Cs2ZrF6 (cesium hexafluorozirconate) (P-3m1) | ML-r2SCAN | shear modulus: 11.6 GPa